Approximate values from a learned model for known or invented materials (not simulated directly)

- C$_{11}$H$_{11}$Ga$_5$O$_5$ in P-1: ML-r2SCAN + SOC spin-orbit-induced spin splitting in the conduction band 0.0 meV
- C$_{24}$Rb$_{30}$Cl$_4$O$_6$As$_2$ in P-1: ML-r2SCAN + SOC spin-orbit-induced spin splitting in the conduction band 0.0 meV
- CaMgOsH6 in F-43m: ML-r2SCAN + SOC spin-orbit-induced spin splitting in the conduction band 0.1 meV
- PbGa2I6 in Fd-3m: ML-r2SCAN + SOC spin-orbit-induced spin splitting in the conduction band 0.0 meV